a-SiO2/(Nd,La)O_x/a-HfO2 (Nd:La = 75:25 in the interlayer) by ML-r2SCAN (remark: a learned potential made the glass; this method failed a lab check; the HfO2 is largely crystalline) => threshold-voltage change (ΔV_TH) -0.597 V